At the ML-r2SCAN meta-GGA level, rhombohedral LiYSe2 (space group No. 166) shows a birefringence of 0.221. According to ML-r²SCAN+U and HSE06, triclinic ScAlInMoO8 (space group No. 2) has a birefringence of 0.300.